{"compound": "ScFAu4", "space_group": "C2/m", "method": "ML-r2SCAN", "colour CIELAB (L*)": 73.9}
{"compound": "Li5Au6Al", "space_group": "#10", "method": "ML-r2SCAN", "colour CIELAB (L*)": 90.5}
{"compound": "Ag3Au2In", "space_group": "#70", "method": "ML-r2SCAN", "colour CIELAB (L*)": 91.0}
{"compound": "Cr3WB4", "space_group": "#6", "method": "ML-r2SCAN", "colour CIELAB (L*)": 78.1}